Neural-network predictions for possibly hypothetical materials (not first-principles results)

ML-r2SCAN meta-GGA run on Mg3AuIn intermetallic in No. 12 finished: plasma frequency ωp = 6.22 eV
ML-HSE06 hybrid DFT run on Cs2Ag2CaCl6 in C2/m finished: estimated energy gap = 4.42 eV
ML-HSE06 hybrid DFT run on Y3Sb2Te in No. 71 finished: estimated energy gap = 0.00 eV
ML-r2SCAN meta-GGA run on GdSi on 4H-SiC(000-1) finished: interfacial energy γ = 1.93 J/m^2
ML-r2SCAN meta-GGA run on InSb7O19 in No. 188 finished: κL (avg., isotopically pure, 300 K, r2SCAN-BTE) = 7.4 W/m-K
an ML model of the study of adsorption in HSE06 (starting from r²SCAN's structures) run on Y2CSe in No. 194, (10-10)-oriented surface finished: ΔE_H* (HSE06) = -0.81 eV
ML-r²SCAN+rVV10 run on a-Zn–Si–O (40.2 at.% Zn, 6.5 at.% Si and 53.3 at.% O) (remark: a learned potential made the glass) finished: formation energy = -1.82 eV atom⁻¹
ML-r²SCAN+rVV10 with HSE06 band edges run on hexagonal PtSn(10-10) contact to NdPdAs(110) (F-43m) (remark: this method failed a lab check; 4f levels left out) finished: φBn = 0.44 eV
ML-r²SCAN+rVV10 run on I4/mmm In(110) on Ia-3 Lu2O3(110) (remark: this method failed a lab check) finished: W_sep = 0.88 J/m^2
ML-r²SCAN+rVV10 run on cesium lanthanum barium selenide (CsLaBaSe3) in No. 63 finished: average electron effective mass = 0.65 mₑ
ML-r²SCAN+rVV10 with HSE06 band edges run on tetragonal Si3Ge(210) [diamond structure (310)]/rhombohedral Ba3V2O8(01-12) stack finished: VBO (Si3Ge − Ba3V2O8) = 4.16 eV
ML-r²SCAN+rVV10 with HSE06 band edges run on Ccce AuSn4(001) on P42/m La2Pd2O5(110) (remark: this method failed a lab check) finished: φBn = 0.77 eV